compound  theory  remark  work of separation [J/m²]
LaNi₂(111)/BeSe(110)  ML-r2SCAN+rVV10  this method failed a lab check  1.34
SrTe(100)/RbLaSe₂(0001)  ML-r2SCAN+rVV10  this method failed a lab check  0.14
Ir(111)/TiAl(001)  ML-r2SCAN+rVV10  this method failed a lab check  6.66
Ta₂Ni(211)/Al₄CO₄(010)  ML-r2SCAN+rVV10  this method failed a lab check  2.16
Ti₂InN(0001)/AlInN₂(110) [wurtzite (10-10)]  ML-r2SCAN+rVV10  this method failed a lab check  3.92
TmTl(110)/GaSb(110)  ML-r2SCAN+rVV10  this method failed a lab check  1.35
Si₃Ge(110) [diamond structure (100)]/rhombohedral Al₂O₃(0001), coincidence cell 2  ML-r2SCAN+rVV10  this method failed a lab check  1.31
La₂BiO₂(103)/BaAgP(0001)  ML-r2SCAN+rVV10  this method failed a lab check  0.69
CeO₂(111)/rhombohedral BaTiO₃(11-20)  ML-r2SCAN+rVV10  this method failed a lab check  1.43
Fm-3m SrSe(100) on P63/mmc YCuO2(11-20)  ML-r2SCAN+rVV10  this method failed a lab check  0.86
cubic HfO₂(110)/Tc(0001)  ML-r2SCAN+rVV10  this method failed a lab check  2.07
BaHfN₂(001)/Rb₂Te(110), coincidence cell 2  ML-r2SCAN+rVV10  this method failed a lab check  0.29
GaF₃(10-14)/CoPt(001)  ML-r2SCAN+rVV10  this method failed a lab check  1.71
Bi₄Ge₃O₁₂(100)/LiTaO₃(11-20)  ML-r2SCAN+rVV10  this method failed a lab check  1.44
TaO₂(100)/ThP(100)  ML-r2SCAN+rVV10  this method failed a lab check  1.44
Pt(111)/ScAuSn(110)  ML-r2SCAN+rVV10  this method failed a lab check  3.82
WS₂(0001)/Sr₄P₂O(101)  ML-r2SCAN+rVV10  this method failed a lab check  0.54
Rh(111)/Ba₂NF(0001)  ML-r2SCAN+rVV10  this method failed a lab check  1.19
InGaO₃(0001)/AlInAs₂(100) [zincblende (110)]  ML-r2SCAN+rVV10  this method failed a lab check  1.46
AlF₃(0001)/RbTbS₂(10-14), coincidence cell 2  ML-r2SCAN+rVV10  this method failed a lab check  0.79
TiTe₂(0001)/Ti₉Se₂(010)  ML-r2SCAN+rVV10  this method failed a lab check  1.04
MgWO₄(110)/AlB2-type YSi₂(11-20)  ML-r2SCAN+rVV10  this method failed a lab check  1.00
CsAuCl₃(001)/LiF(100), coincidence cell 2  ML-r2SCAN+rVV10  this method failed a lab check  0.19
BaSiN₂(010)/BaSnO₃(110), coincidence cell 2  ML-r2SCAN+rVV10  this method failed a lab check  0.78